Estimates for ideal, clean interfaces

Crystal, Method, Remark, Work of separation W_sep [J/m2]
Co2B(101) with an Ag(110) overlayer, ML-r²SCAN+rVV10, -, 2.5
Al3Sc(111) coating on Sc2Si2O7(110), ML-r²SCAN+rVV10, this method failed a lab check: a work of adhesion's change between two substrates, 0.9